Machine-learning estimates for materials that may not exist:

ML-DFT-HSE06 run on C12H17N4O6P (Pmn21) finished: electronic contribution to the dielectric constant = 2.65
ML-r2SCAN+U and HSE06 run on Zr6Nb2O17 (C2) finished: electronic contribution to the dielectric constant = 4.89
ML-DFT-HSE06 run on SrTiGa3Mo4O14 (C2/c) finished: electronic contribution to the dielectric constant = 5.00
ML-DFT-HSE06 run on rhombohedral Sn3PO4F3 (R3) finished: electronic contribution to the dielectric constant = 3.23
ML-r2SCAN+U and HSE06 run on triclinic Cr4Ta6Sc2Lu3O20 (P1) finished: electronic contribution to the dielectric constant = 5.91
ML-DFT-HSE06 run on RbCaAsO4 (Cmcm) finished: electronic contribution to the dielectric constant = 2.74
ML-DFT-r2SCAN run on Ga6O3N4 (P63/m) finished: optical dielectric constant calculated with r2SCAN = 4.37
ML-r2SCAN+U and HSE06 run on orthorhombic CrSr2O4 (Pna21) finished: electronic contribution to the dielectric constant = 3.56